| formula | space group | system | functional | remark | transition level ε(+/0) measured from the VBM [eV] |
|---|---|---|---|---|---|
| CaBaAsF | P4/nmm | O_As defect | ML-HSE06 | further charges may be stable | 1.89 |
| HgMg₃O₄ | Cmmm | Zn_Mg defect | ML-r2SCAN with HSE06 band edges | further charges may be stable | 0.48 |
| Bi₂In₃Sb₃O₁₂ | I4̄c2 | Sb_In defect | ML-HSE06 | further charges may be stable | 1.56 |
| BeGeAsP | Cc | O_P defect | ML-r2SCAN with HSE06 band edges | further charges may be stable | 0.22 |
| AlIn₃P₄ | P4̄3m | P_Al defect | ML-DD-RSH-CAM | further charges may be stable | 1.35 |
| PtGeSe | Pca2₁ | Cl_Se defect | ML-r2SCAN with HSE06 band edges | further charges may be stable | 0.81 |
| Ca₄SiN₄ | P2₁/c | Gd_Ca defect | ML-HSE06 | further charges may be stable; 4f levels left out | 2.40 |
| orthorhombic antiperovskite Ba₃SiO | - | V_Si defect | ML-HSE06 | further charges may be stable | 0.58 |
| InCuSiS₄ | I4̄ | Mg_Cu defect | ML-r2SCAN with HSE06 band edges | further charges may be stable | 2.45 |
| GaAgSe₂ | I4̄2d | Se_Ga defect | ML-r2SCAN with HSE06 band edges | further charges may be stable | 0.49 |
| Sr3As2 | Cmcm | interstitial H | ML-HSE06 | further charges may be stable | 0.80 |
| IrSbTe | P2₁3 | I_Te defect | ML-HSE06 | further charges may be stable | 1.23 |